Calculated results with some random noise added

Formula	Symmetry	Case	Functional	Remark	Result
La2O3	P-3m1	Sn migration by the interstitial mechanism, hexagonal, charge +4	approximate HSE06	-	migration barrier in the (0 0 1) plane 1.69 eV
iridium	-	B_i diffusion	approximate r2SCAN	-	Em (3D) 2.31 eV
rock-salt tantalum carbide	-	He_i diffusion	approximate r2SCAN	-	Em (3D) 0.95 eV
magnesium oxide	-	Hf_i diffusion, 4+ charge state	approximate HSE06	1 of the search's elastic bands or relaxations gave no result, which could hide a lower path; r2SCAN's barrier changed by +1.18 eV from the smaller supercell to the larger, so it may not be converged in the cell's size; In r2SCAN another form that isn't compact lies up to 0.4 eV below the one that the barrier counts from	Em (3D) 3.72 eV